ML-HSE06 predicts that cubic PbNaCs2F6 in Fm-3m has an estimated direct band gap with SOC of 1.24 eV.